ML estimates:

[ML-r2SCAN meta-GGA] CrNi₅Rh₆ (C2/m): plasma frequency = 4.86 eV